Predictions of a model fitted to DFT for materials that may not exist (not simulated directly)

Calculations on Cu2Ge(NH3)2(CN)6 in P-3m1 with ML-r²SCAN+rVV10 yield a hydrostatic bulk modulus of 20 GPa. Calculations on CaAl2O4 in Cmcm with ML-r²SCAN+U yield a hydrostatic bulk modulus of 194 GPa. With ML-DFT-r2SCAN, we obtain for YPtAs in P63/mmc a hydrostatic bulk modulus of 118 GPa. Calculations on MnTe2O5 in C2/c with ML-r²SCAN+rVV10 yield a hydrostatic bulk modulus of 43 GPa.